Cs2Ba3Mo3Re2O20 in P-1, no. 2, at a temperature of 300 K by ML-r2SCAN => median free path (heat carriers) 7 nm
Cs4Mn2S9 in Cmc21, at 300 K by ML-r2SCAN+rVV10 => median free path (heat carriers) 12 nm
BaCaS2 in Pmmn, at 300 K by ML-r2SCAN+rVV10 => median free path (heat carriers) 43 nm
BaSrAg2Te2F2 in P4mm, no. 99, at a temperature of 300 K by ML-r2SCAN => median free path (heat carriers) 4 nm